Estimates for ideal, clean interfaces

R-3m bismuth(01-12)/I4/mcm thallium indium diselenide (110) interface / estimated r2SCAN+rVV10 (remark: this method failed a lab check: work of separation) / work of separation (WoS): 0.5 J/m2
P6_422 tantalum disilicide (10-10)/Pm-3m scandium trialuminide (110) interface / estimated r2SCAN+rVV10 / work of separation (WoS): 2.7 J/m2
Fm-3m thorium(111)/Pnma calcium hydride (001) interface / estimated r2SCAN+rVV10 (remark: this method failed a lab check: work of separation) / work of separation (WoS): 1.4 J/m2
I4/mmm diplatinum silicide (100)/Fm-3m copper(100) interface / estimated r2SCAN+rVV10 / work of separation (WoS): 3.1 J/m2
Pnma lanthanum yttrium oxide (100)/Pbam Bi2Al4O9(100) interface / estimated r2SCAN+rVV10 / work of separation (WoS): 0.5 J/m2
P6_3/mmc palladium monotelluride (10-10)/Pnnm Ti2Se(010) interface / estimated r2SCAN+rVV10 / work of separation (WoS): 2.2 J/m2
P4_2/mnm molybdenum dioxide (100)/Ima2 dicalcium aluminate (010) interface / estimated r2SCAN+rVV10 (remark: this method failed a lab check: work of separation) / work of separation (WoS): 1.7 J/m2
Pca2_1 zirconia(100)/F-43m beryllium telluride (100) interface / estimated r2SCAN+rVV10 / work of separation (WoS): 1.3 J/m2
I4/mcm Ta2B(101) on I4/mmm Gd2BiO2(101) / estimated r2SCAN+rVV10 / work of separation (WoS): 2.6 J/m2
Fm-3m scandium antimonide (100)/P2_1/c hafnium oxide (10-1) interface / estimated r2SCAN+rVV10 (remark: this method failed a lab check: work of separation) / work of separation (WoS): 1.1 J/m2
P6_3/mmc beryllium(10-11)/Cmcm CaAg(001) interface / estimated r2SCAN+rVV10 / work of separation (WoS): 2 J/m2
P-62m palladium silicide (10-10)/P4/mcc tantalum tetratelluride (100) interface / estimated r2SCAN+rVV10 / work of separation (WoS): 1.3 J/m2
Pm-3m potassium magnesium fluoride (100)/Fm-3m calcium fluoride (110) interface / estimated r2SCAN+rVV10 / work of separation (WoS): 0.8 J/m2
P-3m1 Co2AlSi2(0001)/P-31c Ti3O(0001) interface / estimated r2SCAN+rVV10 / work of separation (WoS): 4.4 J/m2
I4/mmm Ba3In2O6(001)/F-43m copper(I) iodide (110) interface / estimated r2SCAN+rVV10 / work of separation (WoS): 0.5 J/m2
scandium(0001) on a TaN-terminated ε-Fe2N-type ditantalum nitride (10−11) substrate / estimated r2SCAN+rVV10 (remark: this method has passed no lab check, and failed one on pairs that react) / interfacial cleavage energy: 3.5 J/m2